Properties predicted by machine learning for materials that may not exist (not simulated directly)

formula, space group, method, frequency of the highest phonon mode [cm^-1]
KBa2LiMgP4, "P-1, triclinic", ML-r²SCAN, 443
GeTa2O6, R3m, ML-r²SCAN, 982
SrLaBO4, "P4/mmm, tetragonal", ML-r²SCAN, 1234
GeZr2O6, "C2/c, monoclinic", ML-r²SCAN, 888
Ba2Sr2PbSbO, "I4mm, tetragonal", ML-r²SCAN+rVV10, 312
Sr4Zn3CdTe2S2O4, "P-1, triclinic", ML-r²SCAN, 587
chalcopyrite BeGeAs2, -, ML-r²SCAN, 553
K2Ca6AlInS7, "P-1, triclinic", ML-r²SCAN, 387
C10H12N2O6S2, "P21/c, monoclinic", ML-r²SCAN, 3372
AgLiBa2Te4, "I-4, tetragonal", ML-r²SCAN+rVV10, 305
Mg4P6O12Se, "F-43m, cubic", ML-r²SCAN, 1059
ordered Cd0.5Mg0.5S, "P3m1, trigonal", ML-r²SCAN, 383